triclinic HgAu12N6H8Br2 [P-1]; ML-r2SCAN and r2SCAN+rVV10; static dielectric constant 9.6
monoclinic calcium cobalt vanadium oxide CaCo2V2O8 [C2/m]; ML-r2SCAN+U and HSE06; static dielectric constant 10.5
rhombohedral Cu8W3MoTc4O24 [R-3]; ML-r2SCAN+U and HSE06; static dielectric constant 34.8
orthorhombic strontium mercury oxide Sr3HgO4 [Pmn2_1]; ML-r2SCAN meta-GGA; static dielectric constant 10.7
NaReO4 [Cmcm]; ML-r2SCAN meta-GGA; static dielectric constant 4.85
rhombohedral Ca2LaSbO6 [R-3]; ML-r2SCAN meta-GGA; static dielectric constant 20.0
cubic neodymium palladium antimonide NdPdSb [F-43m]; ML-r2SCAN and r2SCAN+rVV10; static dielectric constant 19.7
cubic lutetium nickel arsenide LuNiAs [F-43m]; ML-r2SCAN meta-GGA; static dielectric constant 21.3
tetragonal mercury scandium oxide HgSc2O4 [P4/nmm]; ML-r2SCAN+U and HSE06; static dielectric constant 18.8
Pb2MoO4 [Pbca]; ML-HSE06 hybrid DFT; static dielectric constant 29.1
orthorhombic K3Gd(BO3)2 [Pnma]; ML-HSE06 hybrid DFT; static dielectric constant 9.3
rhombohedral cesium bismuth mercury chloride Cs4Bi2HgCl12 [R-3m]; ML-r2SCAN+U+rVV10 and HSE06; static dielectric constant 9.0
orthorhombic magnesium vanadium oxide Mg3VO4 [Cmmm]; ML-PBEsol+U; static dielectric constant 9.8
triclinic gadolinium gold oxide Gd3Au5O12 [P-1]; ML-r2SCAN meta-GGA; static dielectric constant 12.8
orthorhombic francium calcium hydride Fr2CaH4 [Pmmn]; ML-r2SCAN meta-GGA; static dielectric constant 9.5
monoclinic barium bismuth phosphide Ba6BiP3 [P2_1/m]; ML-r2SCAN+rVV10; static dielectric constant 17.8
trigonal diarsenic tritelluride (As2Te3) [P-3m1]; ML-r2SCAN and r2SCAN+rVV10; static dielectric constant 204
tetragonal Ba2ScO3F [I4mm]; ML-r2SCAN meta-GGA; static dielectric constant 18.8
orthorhombic barium copper fluoride Ba2CuF6 [Cmce]; ML-r2SCAN+U and HSE06; static dielectric constant 10.7
AgPdAsO6 [P-31c]; ML-r2SCAN and HSE06; static dielectric constant 19.8
orthorhombic RbBrCl [Fmm2]; ML-HSEsol; static dielectric constant 6.8
triclinic Zn3Si3SbAsP4 [P-1]; ML-r2SCAN meta-GGA; static dielectric constant 12.3
CdZnAsI [R3m]; ML-r2SCAN meta-GGA; static dielectric constant 11.2
monoclinic ordered Mg0.5Hg0.5As4 [P2_1]; ML-r2SCAN and r2SCAN+rVV10; static dielectric constant 17.1
triclinic Mg5Al3Ga3Te14S6 [P-1]; ML-r2SCAN and r2SCAN+rVV10; static dielectric constant 10.8
monoclinic gadolinium yttrium oxide GdY3O6 [Cc]; ML-r2SCAN, with HSE06's ε∞; static dielectric constant 13.6
triclinic CaZnIn4Ge2N8 [P1]; ML-r2SCANh; static dielectric constant 11.8
trigonal barium chromium tantalum sulfide Ba4Cr2TaS9 [P321]; ML-r2SCAN and r2SCAN+rVV10; static dielectric constant 14.8
triclinic SrLa3NiGaO8 [P1]; ML-r2SCAN meta-GGA; static dielectric constant 27.6
trigonal Y4O4NI [P-3m1]; ML-r2SCAN meta-GGA; static dielectric constant 15.5
rhombohedral potassium lutetium sulfide (KLuS2) [R-3m]; ML-r2SCAN meta-GGA; static dielectric constant 10.9
monoclinic Mg9Zn2Hg2Te6S7 [P2_1]; ML-r2SCANh; static dielectric constant 8.7